According to ML-r2SCAN, CaLaNi2Ag intermetallic in P3m1 has a predicted energy band gap of 0.00 eV.

At the ML-r2SCAN level, Nd8In35Sn5 intermetallic in Cm shows a bulk resistivity at room temperature of 54 uOhm cm.